1. W2MoSe6 in No. 187, H at an interstitial site: ML-r2SCAN+rVV10 with HSE06 band edges (remark: further charges may be stable) transition level above valence band (0/-1) 1.45 eV
2. CoGaAl2O6 in No. 8: ML-HSE06 predicted band gap 4.07 eV